ML estimates for possibly hypothetical materials (not calculations).

Crystal, Symmetry, Theory, Spin polarisation of current [%]
Ca2MnIr3, R-3m, ML-r2SCAN, 5
Ag2Cu10La21Pd18, "P-3m1, No. 164", ML-r2SCAN, -2
Al2Mn4Ni5Si, "C2/m, No. 12", ML-r2SCAN, 49
Fe3NiRh2V4, "C2/m, No. 12", ML-r2SCAN, -3
CuPd2, "C2/m, No. 12", ML-r2SCAN+rVV10, 17
F6UZn3, "P-31m, No. 162", ML-r2SCAN+rVV10, -6
Mn5Pd6V, "Immm, No. 71", ML-r2SCAN, 23
Mn2NiO6, "P-31m, No. 162", ML-r2SCAN+U+rVV10, 99
CrAuZn2, P4mm, ML-r2SCAN, 12
BaIn4Mn, "Cmcm, No. 63", ML-r2SCAN, 22
Co4Fe3Nb, "Im-3m, No. 229", ML-r2SCAN, 49
AlCa3Ir5Mn6Ni4, "Immm, No. 71", ML-r2SCAN, 17
GdIn3Y12, "P4/mmm, No. 123", ML-r2SCAN, 5
Mn3Nb2Te8, P-3m1, ML-r2SCAN+rVV10, 28
B2Co4Cu3Mn3N3, "I4/mmm, No. 139", ML-r2SCAN, 27
Cl6NaNiRb2, "P-3m1, No. 164", ML-r2SCAN+U+rVV10, 100
Ir2MnSe6, "P321, No. 150", ML-r2SCAN+U, 57
Mo3Co3B4, Amm2, ML-r2SCAN, -3
MgO4RuSr, "I4mm, No. 107", ML-r2SCAN, -94
Co8Ni23Sn, "P4/mmm, No. 123", ML-r2SCAN, 68
O4Os3Po4Pt, "Pm, No. 6", ML-r2SCAN, -1
Ni14PtZn, Amm2, ML-r2SCAN, 56
CoGaY, "I4mm, No. 107", ML-r2SCAN, 36
EuFe2Sb2, "I4/mmm, No. 139", ML-r2SCAN, 25
CrMn10Mo, "P4/nmm, No. 129", ML-r2SCAN, 2
Re14PtFe, Cmmm, ML-r2SCAN, -7
B4Mn3V3, "Amm2, No. 38", ML-r2SCAN, -10
Ge4Mn6Te5, "P-6, No. 174", ML-r2SCAN, 28
NiPdTiZn, "I-4m2, No. 119", ML-r2SCAN, 4
FeReRh6, "P4/mmm, No. 123", ML-r2SCAN, -5
Ca2CoNi3, "R-3m, No. 166", ML-r2SCAN, 21
GaNi2TcTi2, "P-3m1, No. 164", ML-r2SCAN, 12